According to ML-HSE06, SrTiSiO5 [P21/c, No. 14] has a high-frequency dielectric constant of 3.7. At the ML-r2SCAN with HSE06 band edges level, interstitial F (F_i) in lanthanum trifluoride [P63/m, No. 176] (under the most favorable growth conditions for the defect) (remark: further charges may be stable) shows a defect formation enthalpy with the Fermi energy at midgap of -0.1 eV. At the ML-r²SCAN level, CuMgV2O7 [P-1, No. 2] (remark: without LO-TO splitting) shows a highest-frequency Γ mode without LO–TO splitting of 972 cm-1. At the ML-r2SCAN+rVV10 with HSE06 band edges level, a S-on-Sc antisite defect (S_Sc) in ErScSeS2 [Pnma, No. 62] (under the most favorable growth conditions for the defect) (remark: further charges may be stable) shows a defect formation enthalpy with the Fermi energy at midgap of 2.0 eV. According to ML-r²SCAN, zinc orthoperiodate(10-11) surface [P312, No. 149] (from the bulk band edges) has an ionization potential of 7.4 eV. At the ML-HSE06+SOC level, AlP/Hg0.1875Zn0.8125S0.375Se0.625 on Al0.125Ga0.875P(001) (remark: this method failed a lab check) shows a ΔEc (Hg0.1875Zn0.8125S0.375Se0.625 relative to AlP) of 0.0 eV. At the ML-r²SCAN level, La6Y4In2Cu4Ni31 [P-62m, No. 189] shows a bare plasma frequency ωpl of 2.1 eV. According to ML-r²SCAN, Hf2V3Ge3Pt8 [P4/mbm, No. 127] has a shear modulus μ of 87 GPa. According to ML-r2SCAN with HSE06 band edges, La-site Zr (Zr_La) in LaTa3O9 [C2/m, No. 12] (under the most favorable growth conditions for the defect) (remark: further charges may be stable) has a defect formation enthalpy with the Fermi energy at midgap of 0.0 eV. At the ML-r²SCAN level, Zr and Pt on each other's sites in HfZr3Pt2 [P4mm] (charge: 0) shows an antisite pair formation energy (nearby sites) of 2.1 eV. At the ML-r²SCAN level, glassy Ta0.86Ge0.14O2.43 (remark: a learned potential made the glass) shows an εs of 17. According to ML-r²SCAN, the Ge–Si antisite pair in Ni8GeSi7 [P-1, No. 2] (charge: 0) has an antisite pair formation energy (nearby sites) of 0.0 eV. According to ML-r²SCAN, dichromium boride [C2/m, No. 12] has a shear modulus μ of 205 GPa. At the ML-r2SCAN+rVV10 level, the AuBr(001) (P42/ncm)/Cu2CdSnTe4(101) (I-42m) interface (remark: this method failed a lab check) shows a work of separation per unit area of 0.2 J/m². At the ML-r²SCAN level, TeNiMnAs2 [I-4m2] shows a bare plasma frequency ωpl of 3.3 eV. At the ML-r²SCAN level, glassy Sn0.43In0.3Si0.22Ga0.05O1.82 (remark: a learned potential made the glass) shows an εs of 12.